A fitted model's guesses for materials that may not exist.

We ran an ML model of a dielectric-dependent hybrid with spin–orbit coupling on PbZrO3/SrZr0.75Hf0.25O3 on K0.5Ag0.5TaO3(001) (remark: this method failed a lab check) and found that its conduction band offset ΔEc (positive if lower in PbZrO3) is 1.46 eV.
We ran ML-r²SCAN, quasi-harmonic to first order on Y3Ce6N8 (yttrium cerium nitride) (P-31m) and found that its mean linear thermal expansion coefficient at 300 K from r2SCAN is 8.7 10⁻⁶/K.
When Fr3ClF2 (P-3m1) is calculated with ML-HSE, the predicted electronic band gap is 5.58 eV.
When Ta2Ru3Si (Cmmm) is calculated with ML-r²SCAN, the unscreened plasma frequency is 3.74 eV.